Formula	Theory	Remark	W_sep [J/m2]
tetragonal ZrS(001)/orthorhombic PbO(100)	ML-r2SCAN+rVV10	this method failed a lab check	0.4
I4/mmm XeF2(110) on P63/mmc Ru(10-10), fit 3	ML-r2SCAN+rVV10	this method failed a lab check	2.7
P63mc AlN(11-20) on P42/mnm ZnF2(100), fit 3	ML-r2SCAN+rVV10	this method failed a lab check	2.7
Fm-3m Au(110) on P42/mnm SnO2(100)	ML-r2SCAN+rVV10	this method failed a lab check	0.8
hexagonal V2AlC(0001)/t-HfO2(001)	ML-r2SCAN+rVV10	this method failed a lab check	2.8
Fd-3m MgAl2O4(110) on Fd-3m MgAl2O4(110), fit 2	ML-r2SCAN+rVV10	this method failed a lab check	4.6
Td-TaIrTe4(001)/face-centered cubic Al(100), fit 3	ML-r2SCAN+rVV10	this method failed a lab check	0.5
chalcopyrite CuInTe2(110)/cubic V3Sn(100)	ML-r2SCAN+rVV10	this method failed a lab check	2.0
cubic BAs(110)/chalcopyrite CuInTe2(110)	ML-r2SCAN+rVV10	this method failed a lab check	0.8
Pmmn TaNi3(100) on R-3m KLaS2(10-11)	ML-r2SCAN+rVV10	this method failed a lab check	1.4
body-centered cubic Mo(111)/cubic PbTe(100)	ML-r2SCAN+rVV10	this method failed a lab check	2.1
t-ZrO2(001)/rhombohedral MgB9N(0001)	ML-r2SCAN+rVV10	this method failed a lab check	2.0
CsCl-type TiRe(100)/tetragonal SnO(001)	ML-r2SCAN+rVV10	this method failed a lab check	2.4
tetragonal NbPd3(001)/tetragonal BaNb4O6(001)	ML-r2SCAN+rVV10	this method failed a lab check	2.3
cubic Ca3BiN(110)/hexagonal Ru(10-10), fit 2	ML-r2SCAN+rVV10	this method failed a lab check	2.0
tetragonal AlInAs2(112) [zincblende (110)]/cuprite Cu2O(110)	ML-r2SCAN+rVV10	this method failed a lab check	1.4
cubic CoSi(111)/marcasite-type OsSb2(010)	ML-r2SCAN+rVV10	this method failed a lab check	2.4
B1 NdTe(100)/cubic TaC(100)	ML-r2SCAN+rVV10	this method failed a lab check	1.2
tetragonal TaO2(100)/rhombohedral Th3N4(0001)	ML-r2SCAN+rVV10	this method failed a lab check	1.7
cubic ZrRh3(100)/rhombohedral Ni3Se2(10-11)	ML-r2SCAN+rVV10	this method failed a lab check	2.9
Fm-3m SrCl2(111) on P3121 AlPO4(0001)	ML-r2SCAN+rVV10	this method failed a lab check	1.1
orthorhombic LaBO3(011)/cubic CaS(100)	ML-r2SCAN+rVV10	this method failed a lab check	0.8
cubic FeRh(100)/α-SeO2(100)	ML-r2SCAN+rVV10	this method failed a lab check	2.5
6H SiC(0001)B/trigonal CaMg2N2(0001)	ML-r2SCAN+rVV10	this method failed a lab check	2.7
P-3m1 Ta2C(0001) on Fd-3m ZnGa2O4(100)	ML-r2SCAN+rVV10	this method failed a lab check	3.7
body-centered cubic Li(100)/rhombohedral BaTiF6(11-20)	ML-r2SCAN+rVV10	this method failed a lab check	1.0
monoclinic Al2O3(100)/cubic Rb2S(110)	ML-r2SCAN+rVV10	this method failed a lab check	0.5
α-SeO2(100)/tetragonal Ta5Si3(101)	ML-r2SCAN+rVV10	this method failed a lab check	4.3
rhombohedral RbTmS2(10-14)/cubic GaAs(110)	ML-r2SCAN+rVV10	this method failed a lab check	0.5
orthorhombic Ag2SeO4(011)/tetragonal WSi2(001)	ML-r2SCAN+rVV10	this method failed a lab check	2.7
cubic MgPd(110)/face-centered cubic Au(100)	ML-r2SCAN+rVV10	this method failed a lab check	2.7
hexagonal Hf(0001)/rhombohedral BaGeF6(01-12)	ML-r2SCAN+rVV10	this method failed a lab check	1.7